Estimates for ideal, clean interfaces

Compound & Functional & Remark & Work of separation (WoS) [J m⁻²] \\
\hline
Fd-3m Bi2Ir2O7(111) on P63mc ZnS(0001)A & ML-predicted r²SCAN+rVV10 & this method failed a lab check: work of separation & 1.4 \\
Fe$_{3}$O$_{4}$(100)/tetragonal BaTiO$_{3}$(110) junction & ML-predicted r²SCAN+rVV10 & this method failed a lab check: work of separation & 1.5 \\
Ti$_{3}$AlN(110)/PbBrF(001) junction & ML-predicted r²SCAN+rVV10 & this method failed a lab check: work of separation & 1.4 \\
SrIn$_{2}$P$_{2}$(0001)/Ba$_{3}$Nb$_{2}$O$_{8}$(0001) junction & ML-predicted r²SCAN+rVV10 & - & 0.3 \\
V$_{2}$C(010)/SrSi$_{6}$N$_{8}$(100) junction & ML-predicted r²SCAN+rVV10 & this method failed a lab check: work of separation & 3.8 \\
SbI$_{3}$(01$\bar{1}$2)/RbTbSe$_{2}$(0001) junction & ML-predicted r²SCAN+rVV10 & - & 0.3 \\
Ti$_{6}$O(10$\bar{1}$0)/BeO$_{2}$H$_{2}$(011) junction & ML-predicted r²SCAN+rVV10 & this method failed a lab check: work of separation & 1 \\
I4/mmm WSi2(101) on I4/mmm HfH2(112) & ML-predicted r²SCAN+rVV10 & - & 2.7 \\